| formula | space group | system | theory | remark | ionization potential [eV] |
|---|---|---|---|---|---|
| La(OH)3 | #176 | (12-30) slab | ML-r2SCAN+rVV10 | - | 5.76 |
| Tl9AlZr3O12 | P21 | (11-2) surface | ML-DFT-r2SCAN | - | 4.96 |
| Cd2SeO | I-42d | (110) surface | ML-r2SCAN+rVV10 | - | 5.95 |
| BaGeOF4 | #57 | (100) slab | ML-DFT-r2SCAN | - | 7.21 |
| KMgZrF7 | #14 | (001) slab | ML-DFT-r2SCAN | - | 8.87 |
| YBiLa2(BO3)4 | P-1 | (01-1) surface | ML-DFT-r2SCAN | - | 6.12 |
| H14C7N4O9 | #14 | (010) slab | ML-r2SCAN+rVV10 | - | 6.41 |
| Ca2ZnO2(O2) | #12 | (001) slab | ML-DFT-r2SCAN | - | 4.98 |
| ZnNiGeO4 | #74 | (121) slab | ML-r2SCAN+U+rVV10 | - | 6.08 |
| SrMgB2O5 | #14 | (102) slab | ML-DFT-r2SCAN | - | 5.74 |
| Tl2TcCl2F4 | #12 | (001) slab | ML-DFT-r2SCAN | - | 6.36 |
| BiGaPr2O6 | C2/c | (100) surface | ML-DFT-r2SCAN | 4f levels left out | 5.17 |
| Tl2USb2S6 | #2 | (102) slab | ML-DFT-r2SCAN | - | 4.70 |
| LuHfNbN4 | #4 | (011) slab | ML-DFT-r2SCAN | - | 4.44 |
| KPS2 | C2/c | (102) surface | ML-r2SCAN+rVV10 | - | 4.83 |
| CuGeO2 | #166 | (10-10) slab | ML-r2SCAN+rVV10 | - | 5.04 |
| Rb3TlSc2Se6 | #15 | (010) slab | ML-DFT-r2SCAN | - | 4.49 |
| Ba2Co2O5 | #141 | (100) slab | ML-DFT-r2SCAN | - | 3.85 |
| Nd8Co7RhO24 | #2 | (201) slab | ML-r2SCAN+U | 4f levels left out | 5.32 |
| LiZnHgAlS4 | #7 | (11-1) slab | ML-DFT-r2SCAN | - | 6.27 |
| Mg3VO4 | #139 | (100) slab | ML-r2SCAN+U+rVV10 | - | 2.24 |
| CdS | #194 | (11-24) slab | ML-DFT-r2SCAN | - | 5.78 |
| Tl2PtAs4Se8 | C2/c | (20-1) surface | ML-r2SCAN+rVV10 | - | 5.08 |
| RbKAuP | #11 | (001) slab | ML-DFT-r2SCAN | - | 1.59 |